ML-r²SCAN+rVV10 gives Y$_{2}$C$_{2}$Te (space group C2/m, No. 12) an estimated energy gap of 0.00 eV.
ML-r²SCAN+rVV10 predicts that the (10$\bar{1}$2) facet of Li$_{5}$CdSbTe$_{2}$ (space group P$\bar{3}$m1, No. 164) has a surface formation energy of 0.42 J m⁻².
ML-r²SCAN+rVV10 gives CuZn(110) on top of Mo$_{2}$B(101) (CuAl2 type) (remark: this method failed a lab check) a W$_{sep}$ of 3.64 J m⁻².
ML-PBEsol + SOC predicts that Sr$_{13}$In$_{6}$SiGe$_{3}$ (space group I4/mcm, No. 140) has an electron-phonon resistivity at 300 K of 198 μΩ-cm.
ML-r²SCAN+rVV10 predicts that TiGeSe3 (space group Amm2) has an estimated energy gap of 0.00 eV.
ML-hybrid DFT (HSE06) predicts that the (31-2) surface of BiSe2 (space group C2/m) (from the bulk band edges) has an IP of 5.46 eV.
ML-r²SCAN+rVV10 gives Hf$_{5}$Te$_{6}$ (space group P$\bar{3}$m1, No. 164) a bulk modulus of 70 GPa.
an ML model of the study of a defect (r²SCAN, against HSE06's band edges) gives O vacancy in SbScO4 (space group P2/c) (remark: further charges may be stable) a ΔH$_{f}$ of the defect at E$_{F}$ = E$_{VBM}$ + E$_{g}$/2 in its most favorable growth limit of 1.41 eV.
ML-DFT (r2SCAN) predicts that CsCuHfS$_{3}$ (space group Cmcm, No. 63) has a CBM effective mass of 0.75 m_0.
ML-r²SCAN+rVV10 gives KNaAs$_{4}$OsPdSe$_{2}$ (space group P$\bar{1}$, No. 2) a hole effective mass m$_{h}$* of 1.10 m_0.
ML-RPBE gives the (110) surface of Co2ZrIn (space group Fm-3m) a RPBE adsorption energy of C of 1.04 eV.
ML-r²SCAN with HSE06 band edges predicts that a F$_\text{O}$ center in Ca$_{2}$BiVO$_{6}$ (space group Cmc2$_{1}$, No. 36) (remark: further charges may be stable) has a (+/0) CTL above the VBM of 2.98 eV.
ML-DFT (r2SCAN) gives the (101) facet of ordered Mg$_{0.75}$Hg$_{0.25}$O (space group Cmmm, No. 65) a surface formation energy of 0.66 J m⁻².
ML-r²SCAN with hybrid band edges gives amorphous Hf0.8Mg0.2O1.8 on 4H-SiC (remark: a learned potential made the glass; this method failed a lab check) an electron barrier height of 0.90 eV.
ML-DFT (r2SCAN) predicts that amorphous Pb43In35Ga22 oxide (remark: a learned potential made the glass) has a dielectric constant κ (static) of 17.4.
ML-DFT (r2SCAN) gives the (11$\bar{2}$1) facet of UIrIn (space group P$\bar{6}$2m, No. 189) an energy of hydrogen adsorption with the regularized-restored SCAN (r²SCAN) functional of -0.54 eV.